hexagonal LuPO4 [P6_222] was studied in ML-r2SCAN meta-GGA, where its estimated bandgap energy equals 6.03 eV.
Within ML-r²SCAN+rVV10, monoclinic In2SnSe3 [P2_1/m] is found to have an estimated bandgap energy of 0.47 eV.
tetragonal Ti6IrCl4O7 [P4_2/nnm] was studied in ML-r2SCAN meta-GGA, where its estimated bandgap energy equals 0.00 eV.
Within ML-r²SCAN+U, triclinic V12CdFe3S30O4 [P-1] is found to have an estimated bandgap energy of 0.24 eV.
Within ML-r2SCAN meta-GGA, V4Cr13Ga2Co [I-4m2] is found to have an estimated bandgap energy of 0.00 eV.
La3Mg4In2GaPt [Cmmm] was studied in ML-r2SCAN meta-GGA, where its estimated bandgap energy equals 0.00 eV.
tetragonal BaAl2ZnSn [I-4m2] was studied in ML-r2SCAN meta-GGA, where its estimated bandgap energy equals 0.00 eV.
Within ML-r²SCAN+rVV10, orthorhombic Cs2Zn2H5I [Pmn2_1] is found to have an estimated bandgap energy of 4.09 eV.